Estimated by a model fitted to DFT

ML-estimated r2SCAN run on monoclinic HfO2, P hopping between interstitial positions, singly positive finished: migration barrier = 2.31 eV